Estimates for ideal, clean interfaces

cubic K2O (110)/cubic CeO2 (110) interface by ML-predicted r2SCAN+rVV10 → work of separation W_sep 1.3 J/m2
polar orthorhombic ZrO2 (110)/orthorhombic inverse perovskite Sr3SiO (100) interface by ML-predicted r2SCAN+rVV10 → work of separation W_sep 1.5 J/m2